La3NiAlS7 (space group P63) / ML-r²SCAN and HSE06 / highest longitudinal piezoelectric constant e: 1.48 C/m2
monoclinic Ca$_{4}$AlAs$_{7}$Pd$_{8}$ (space group Pm) / ML-r²SCAN / width of the energy range where the principal components of Re ε differ in sign: 0.000 eV